Estimates, from a fitted model

For each compound: ML-estimated dielectric constant; ML-estimated bulk modulus [GPa]; ML-estimated melting temperature [K]
Ca2NiCrO6 14.6, 130, 1590
Tm1.97Er0.03Cu2O5 11.8, 130, 1932
BCl2.25I0.75 3.55, 6.3, 223
Ba2NdFePbO7 25.5, 130, 1748
hypochlorous anhydride (Cl2O) 4.12, 9, 228
EuS4Tl2 20.7, 33, 943
BaYb2Cr3FeO10 19.7, 160, 1957
tetragonal germanous oxide (GeO) (P4/nmm, tetragonal) 14.7, 39, 1048
Ba5Ta3.1P0.9O15 20.9, 110, 2018
In9Fe3B4O24 16.1, 190, 1652
Rb6Lu2Mg6Ge5O22 8.2, 74, 1643
BiNbPb0.007Cr0.0006V0.0054O4.022 54, 90, 1409
triclinic NiLiP3O9 (P-1, triclinic) 6.2, 59, 1191
YHfTaO6 (Pbcn) 21.7, 160, 2376
CaBa3Ta5BiO18 52, 120, 1782
In0.98Ga0.02N 12.8, 130, 1636
Rb0.05K0.95F (Fm-3m) 5.5, 31, 1091
K2LaNaO8Ta2 27.9, 80, 1680
LiMn1.4Ti0.6O4 18.3, 130, 1601
Sr3CoNb2O9 31.9, 150, 2049
GdCoO3 18.2, 180, 2041
Al0.9In0.1N 9.7, 190, 2378
PbCuAs4O12 11.3, 66, 1131
Sc2RuO2F5 10.4, 110, 1559